Estimated by a model fitted to DFT

We ran ML-estimated r2SCAN+rVV10 on the interface between Hf (0001) and wolframite-structured MgWO4 (−111) (remark: this method failed a lab check: a work of adhesion's change between two substrates) and found that its W_sep is 2.9 J m⁻².
We ran ML-estimated r2SCAN+rVV10 on a film of I4/mcm Nb5Ge3 (110) on R-3m Pt2Te3 (0001) and found that its W_sep is 1.9 J m⁻².
We ran ML-estimated r2SCAN+rVV10 on a film of R-3m LaCuO2 (01-12) on I41/amd TbPO4 (110) and found that its W_sep is 0.9 J m⁻².
We ran ML-estimated r2SCAN+rVV10 on a film of Fd-3m HfW2 (111) on Fd-3m LaRu2 (111) and found that its W_sep is 5.2 J m⁻².
When a film of P6/mmm NdGa2 (10-12) on P212121 BeO2H2 (011) is calculated with ML-estimated r2SCAN+rVV10 (remark: this method failed a lab check: work of separation), the W_sep is 1.2 J m⁻².
We ran ML-estimated r2SCAN+rVV10 on a film of Pm-3n Mo3Si (110) on R-3m RbErO2 (10-14) (remark: this method failed a lab check: work of separation) and found that its W_sep is 1.6 J m⁻².
We ran ML-estimated r2SCAN+rVV10 on a film of Fm-3m NbN (100) on P63/mcm Hf5Ge3 (10-10) and found that its W_sep is 3.4 J m⁻².
We ran ML-estimated r2SCAN+rVV10 on a film of Pm-3m TmAu (110) on Cmcm FeAl6 (111) and found that its W_sep is 2.4 J m⁻².
We ran ML-estimated r2SCAN+rVV10 on a film of P6/mmm YGa2 (10-11) on I4/mmm K2HgO2 (001) (remark: this method failed a lab check: work of separation) and found that its W_sep is 0.6 J m⁻².
When a film of Ccce AuSn4 (001) on Fd-3m ZnAl2O4 (111) is calculated with ML-estimated r2SCAN+rVV10 (remark: this method failed a lab check: work of separation), the W_sep is 1.9 J m⁻².
We ran ML-estimated r2SCAN+rVV10 on the interface between Rh (001) and BN (0001) (layered boron nitride type) (remark: this method failed its lab check) and found that its W_sep is 0.7 J m⁻².
When a film of Pm-3m SrTiO3 (110) on Fm-3m K2PtCl6 (110) is calculated with ML-estimated r2SCAN+rVV10, the W_sep is 0.4 J m⁻².
We ran ML-estimated r2SCAN+rVV10 on Fm-3m LaMg3(100) on P63/mmc PtSn(10-10) and found that its W_sep is 2.2 J m⁻².
We ran ML-estimated r2SCAN+rVV10 on Be(0001) on B-ended Mo2B(001) (CuAl2 structure) (remark: this method has passed no lab check, and failed one on pairs that react) and found that its W_sep is 3.7 J m⁻².
We ran ML-estimated r2SCAN+rVV10 on a film of Immm V3B4 (112) on P63/mmc ZrNi3 (10-10) and found that its W_sep is 4.5 J m⁻².
We ran ML-estimated r2SCAN+rVV10 on I4/mmm SrGa4(112) on Pm-3m LaMg(100) and found that its W_sep is 1.8 J m⁻².